Within ML-r²SCAN with HSE06's shift, melt-quenched amorphous niobium silicon hafnium oxide (Nb$_{0.77}$Si$_{0.18}$Hf$_{0.05}$O$_{2.385}$) (remark: a learned potential made the glass; this method failed a lab check) is found to have an estimated Tauc gap energy E$_{T}$ of 4.3 eV.
melt-quenched amorphous scandium strontium oxide (Sc$_{0.93}$Sr$_{0.07}$O$_{1.465}$) was studied in ML-r²SCAN with HSE06's shift (remark: a learned potential made the glass; this method failed a lab check), where its estimated Tauc gap energy E$_{T}$ equals 5.3 eV.
melt-quenched amorphous tin aluminum gallium indium oxide (Al/(Sn+Al+Ga+In) = 0.15, Ga/(Sn+Al+Ga+In) = 0.08, In/(Sn+Al+Ga+In) = 0.06) was studied in ML-r²SCAN with HSE06's shift (remark: a learned potential made the glass; this method failed a lab check), where its estimated Tauc gap energy E$_{T}$ equals 2.5 eV.
melt-quenched amorphous germanium scandium aluminum oxide (Ge$_{0.76}$Sc$_{0.19}$Al$_{0.05}$O$_{1.88}$) was studied in ML-r²SCAN with HSE06's shift (remark: a learned potential made the glass; this method failed a lab check), where its estimated Tauc gap energy E$_{T}$ equals 4.7 eV.
amorphous Ge83N17 oxide was studied in ML-r²SCAN with HSE06's shift (remark: a learned potential made the glass; this method failed a lab check), where its estimated Tauc gap energy E$_{T}$ equals 4.7 eV.
melt-quenched amorphous silicon boron zirconium oxide (B/(Si+B+Zr) = 0.18, Zr/(Si+B+Zr) = 0.08) was studied in ML-r²SCAN with HSE06's shift (remark: a learned potential made the glass; this method failed a lab check), where its estimated Tauc gap energy E$_{T}$ equals 6.4 eV.
melt-quenched amorphous Ge-Se-Sb (24 at.% Se and 11 at.% Sb, balance Ge) was studied in ML-r²SCAN with HSE06's shift (remark: a learned potential made the glass; this method failed a lab check), where its estimated Tauc gap energy E$_{T}$ equals 0.4 eV.
Within ML-r²SCAN with HSE06's shift, melt-quenched amorphous phosphorus silicon oxide (P$_{0.76}$Si$_{0.24}$O$_{2.38}$) (remark: a learned potential made the glass; this method failed a lab check) is found to have an estimated Tauc gap energy E$_{T}$ of 7.4 eV.
Within ML-r²SCAN with HSE06's shift, amorphous Hf26.7Mg14.5Sr4.1O20.8N34 (remark: a learned potential made the glass; this method failed a lab check) is found to have an estimated Tauc gap energy E$_{T}$ of 3.1 eV.
melt-quenched amorphous silicon calcium boron oxide (Ca/(Si+Ca+B) = 0.33, B/(Si+Ca+B) = 0.21) was studied in ML-r²SCAN with HSE06's shift (remark: a learned potential made the glass; this method failed a lab check), where its estimated Tauc gap energy E$_{T}$ equals 6.7 eV.
melt-quenched amorphous titanium aluminum hafnium oxide (Al/(Ti+Al+Hf) = 0.26, Hf/(Ti+Al+Hf) = 0.22) was studied in ML-r²SCAN with HSE06's shift (remark: a learned potential made the glass; this method failed a lab check), where its estimated Tauc gap energy E$_{T}$ equals 4.2 eV.
melt-quenched amorphous magnesium hafnium oxide (Hf/(Mg+Hf) = 0.46) was studied in ML-r²SCAN with HSE06's shift (remark: a learned potential made the glass; this method failed a lab check), where its estimated Tauc gap energy E$_{T}$ equals 5.5 eV.
Within ML-r²SCAN with HSE06's shift, melt-quenched amorphous silicon potassium phosphorus aluminum oxide (K/(Si+K+P+Al) = 0.21, P/(Si+K+P+Al) = 0.18, Al/(Si+K+P+Al) = 0.05) (remark: a learned potential made the glass; this method failed a lab check) is found to have an estimated Tauc gap energy E$_{T}$ of 6.9 eV.
Within ML-r²SCAN with HSE06's shift, amorphous Si88Co12 oxide (remark: a learned potential made the glass; this method failed a lab check) is found to have an estimated Tauc gap energy E$_{T}$ of 5.3 eV.
amorphous Si90Y10 oxynitride with 19% N was studied in ML-r²SCAN with HSE06's shift (remark: a learned potential made the glass; this method failed a lab check), where its estimated Tauc gap energy E$_{T}$ equals 5.5 eV.
amorphous Ti15As72Se13 was studied in ML-r²SCAN with HSE06's shift (remark: a learned potential made the glass; this method failed a lab check), where its estimated Tauc gap energy E$_{T}$ equals 1.2 eV.